# Machine-learning estimates for known or invented materials

ML-r²SCAN+rVV10 run on wurtz-stannite Cu2ZnSiS4(110) with a monoclinic Nb2Se3(10-1) overlayer (remark: this method failed a lab check) finished: ideal work of separation = 0.4 J/m^2
ML-r²SCAN+rVV10 with HSE06 band edges run on Fm-3m Pt(111) on F-43m AlP(100) (remark: this method failed a lab check) finished: n-type SBH = 1.1 eV